Estimated by a model fitted to DFT

## 3C-SiC, As on C moving with a neighbouring V_C, q = -2
ML-predicted r2SCAN results
migration barrier: 4.04 eV